# Values estimated by a neural network (not first-principles results)

compound	symmetry	system	theory	remark	result
Ca2Sn4BiSb3As4	No. 12	-	ML-r²SCAN	-	ρ(300 K) 83 μΩ-cm
amorphous Mg81Al11Fe8 oxynitride with 22% N	-	-	ML-r²SCAN	a learned potential made the glass	dielectric constant κ (static) 10.9
V3AlB4	Pmmm	Al migration by the vacancy mechanism, path: the easiest	ML-r2SCAN on a learned potential's paths	-	activation energy for migration 1.33 eV
Cs2Ac2Nb4Si3O18	No. 2	for T = 300 K	ML-r²SCAN	-	κL (isotopically pure) 2.33 W m⁻¹ K⁻¹